Values estimated by a neural network for possibly hypothetical materials (not first-principles results)

Calculations on intermetallic Ti2OsAl (Pmma, No. 51) with ML-r2SCAN meta-GGA yield a ρ_0λ along the best axis of 14.7 ×10⁻¹⁶ Ω m².
Calculations on intermetallic SrBi15Pd12Pb9 (I4mm, No. 107) with ML-r²SCAN+rVV10 yield a ρ_0λ along the best axis of 20.5 ×10⁻¹⁶ Ω m².